Q: What does ML-r2SCAN+rVV10 with HSE06 band edges give for an antimony atom occupying a tin lattice site in SnSe (Pnma) (remark: further charges may be stable)?
A: The (+/0) charge transition level above the VBM is 0.98 eV.

Q: What does ML-HSE06 give for a native silicon interstitial in MgAl2SiAs4 (Pmn21) (remark: further charges may be stable)?
A: The (+/0) charge transition level above the VBM is 1.11 eV.

Q: What does ML-DD-RSH-CAM give for a nitrogen atom occupying a carbon lattice site in antifluorite Be2C (remark: further charges may be stable)?
A: The (+/0) charge transition level above the VBM is 2.06 eV.

Q: What does ML-HSE06 give for interstitial hydrogen in ErBi2O4Cl (P4/mmm) (remark: further charges may be stable; 4f levels left out)?
A: The (+/0) charge transition level above the VBM is 2.46 eV.